Surrogate-model predictions

P-3m1 SiTe2(01-11) on I4/m Ti5Te4(110); ML-r2SCAN+rVV10; work of separation W_sep: 0.88 J m-2
Pm-3m NbO(110) on Fm-3m Fe3Al(100); ML-r2SCAN+rVV10; work of separation W_sep: 3.14 J m-2
cubic vanadium dihydride (110) grown on fluorite-type dysprosium dihydride (110); ML-r2SCAN+rVV10; work of separation W_sep: 1.95 J m-2
Im-3m Cr(110) on C2221 Y3TaO7(110); ML-r2SCAN+rVV10 (remark: this method failed a lab check: work of separation); work of separation W_sep: 2.04 J m-2